1. Sb2Te [P-3m1]: ML-r2SCAN+rVV10 orientation-averaged linear expansion coefficient α(300 K) 15.1 10⁻⁶/K
2. Ca2AsI [R-3m]: ML-r2SCAN+rVV10 shear modulus G 23.2 GPa
3. lithium in platinum at 800 K: ML-r2SCAN meta-GGA free energy change per solute atom on segregation from the bulk to grain boundaries 0.03 eV
4. Zr5CuSb3 [P63/mcm, #193]: ML-r2SCAN meta-GGA orientation-averaged linear expansion coefficient α(300 K) 9.5 10⁻⁶/K
5. CaLa5O6 [C2/m, #12], neutral V_Ca, Ca-rich: ML-r2SCAN meta-GGA formation energy E_f 1.84 eV
6. Ba4AlNbO8 [P21/c]: ML-r2SCAN+rVV10 E_f -3.21 eV per atom
7. La2Ca3N4 [P-3m1], Ca and La on each other's sites, charge: 0: ML-r2SCAN meta-GGA formation energy of a close antisite pair 0.47 eV
8. InBe2TaN4(100) surface [I-42m, #121], from the bulk band edges: ML-r2SCAN meta-GGA ionization potential 5.56 eV